{"formula": "largely disordered La deposited on amorphous Al2O3", "xc": "ML-r2SCAN", "remark": "a learned potential made the glass", "unrelaxed work of separation [J/m²]": 3.67}
{"formula": "ordered Cs0.5K0.5RaGdWS6", "sg": "P-1", "xc": "ML-HSE06", "estimated band gap [eV]": 2.22}
{"formula": "C22H18N2Co4", "sg": "P-1", "xc": "ML-r²SCAN+rVV10", "estimated band gap [eV]": 1.80}
{"formula": "Be2GaPN4(110) surface", "sg": "I-4", "xc": "ML-r2SCAN", "ionization energy [eV]": 6.03}
{"formula": "Mg3Ta2O8", "sg": "C2/c", "case": "(101) surface", "xc": "ML-r2SCAN", "ionization energy [eV]": 7.19}
{"formula": "TaSe2/single-layer Sb2Te3 contact", "xc": "ML-r²SCAN+rVV10", "unrelaxed work of separation [J/m²]": 0.30}
{"formula": "hexagonal MoC(10-10)/α-GaGeTe(0001)", "xc": "ML-r²SCAN+rVV10 with HSE06 band edges", "remark": "this method failed a lab check", "electron barrier [eV]": 0.83}
{"formula": "rhombohedral RbYS2(0001)/cubic CdTe(110) interface", "xc": "ML-r²SCAN+rVV10 with HSE06 band edges", "valence offset (film less substrate) [eV]": 1.29}
{"formula": "Be2CuCdS4", "sg": "I-42m", "xc": "ML-r²SCAN+rVV10, quasi-harmonic to first order", "mean linear thermal expansion at 300 K by r2SCAN [10⁻⁶/K]": 6.9}
{"formula": "BaNa2O6", "sg": "Cmcm", "xc": "ML-r2SCAN", "static permittivity": 8.6}
{"formula": "glassy GeSiAsTeSe (atomic ratio Ge:Si:As:Te:Se = 5:13:30:25:27)", "xc": "ML-r²SCAN+D3", "remark": "a learned potential made the glass", "estimated gap without tail states [eV]": 1.41}
{"formula": "glassy GeAsS (atomic ratio Ge:As:S = 10:25:65)", "xc": "ML-r²SCAN+D3", "remark": "a learned potential made the glass", "formation energy [eV/atom]": -0.13}
{"formula": "In0.0625Al0.5Ga0.4375As0.875P0.125/AlAs0.4375P0.5625 on GaAs(001)", "xc": "ML-HSE06 + spin-orbit coupling", "remark": "this method failed a lab check", "hole barrier from the first layer into the second [eV]": 0.45}
{"formula": "Ca5Si3 contact on SiGe(110)", "xc": "ML-r²SCAN with HSE06 band edges", "remark": "this method failed a lab check", "electron barrier [eV]": 0.75}
{"formula": "H-phase Ti2AlN(0001) grown on orthorhombic Nb3B4(001)", "xc": "ML-r²SCAN+rVV10", "remark": "this method failed a lab check", "work of separation [J/m²]": 4.58}
{"formula": "CuInHfSe3", "sg": "P21/m", "case": "neutral Cu monovacancy, Cu-rich", "xc": "ML-r²SCAN+rVV10", "defect formation energy [eV]": 0.12}